crystal & symmetry & system & theory & remark & result \\
\hline
interface of AlAsP (P content 62.5%) with AlGaAs (Al content 93.75%), coherently strained to (001)-oriented AlP & - & - & ML-HSE06+SOC & this method failed a lab check & conduction band offset of Al₀.₉₃₇₅Ga₀.₀₆₂₅As with respect to AlAs₀.₃₇₅P₀.₆₂₅ 0.11 eV \\
tetragonal Cs₂ZrAs₂ & P-4m2, #115 & - & ML-r2SCAN meta-GGA & - & ion-clamped dielectric constant 7.22 \\
MgIn2GeN4 & Pc & (010) surface & ML-r2SCAN+rVV10 & - & surface energy per unit area 1.80 J/m² \\
(110)-oriented cubic Ba₆Bi₂NS surface & Fm-3m, #225 & - & an ML model of the study of adsorption in HSE06 (starting from r2SCAN's structures) & - & CH₃ adsorption energy (HSE06) 0.27 eV \\
hexagonal LiPtIn & P-6m2, #187 & neutral platinum-site vacancy, in the platinum-rich limit & ML-r2SCAN meta-GGA & - & energy of formation 1.42 eV \\
film of a-Mg₀.₇Sc₀.₃O₁.₁₅ on SiGe & - & - & ML-r2SCAN with hybrid band edges & a learned potential made the glass; this method failed a lab check & conduction-band offset ΔEc (Mg₀.₇Sc₀.₃O₁.₁₅ relative to SiGe) 2.05 eV \\
a-Ge₀.₁₉Si₀.₂₂Sb₀.₁₇Se₀.₄₂ & - & - & ML-r2SCAN+rVV10 & a learned potential made the glass & formation energy per atom -0.14 eV/atom \\
Bi(0001)/ThH2-structured Pt₂Si(112) interface & - & - & ML-r2SCAN+rVV10 & this method failed a lab check & work of separation W_sep 1.22 J/m² \\